Rough figures, taken from calculations and perturbed at random

- monoclinic hafnium dioxide (space group No. 14), N_O-v_O pair: approximate hybrid DFT (HSE06) (remark: the host may rearrange around N_O–v_O(+5); the host may rearrange around N_O(+3)) binding energy of the complex (> 0 is attractive) for (N_O–v_O)••••• formed from N_O••• + v_O•• -0.7 eV
- wurtzite gallium(III) nitride (space group No. 186), Be_Ga-Be_Ga pair: approximate hybrid DFT (HSE06) binding energy of the complex (> 0 is attractive) for n-type limit, E_F = E_c -0.36 eV
- monoclinic ZrO2 (space group P21/c), Ti on Zr's site next to interstitial O: approximate hybrid DFT (HSE06) (remark: the host may rearrange around Ti_Zr–O_i(-3)) binding energy of the complex (> 0 is attractive) for (Ti_Zr–Oᵢ)′′′ formed from Ti_Zr′ + Oᵢ′′ 0.12 eV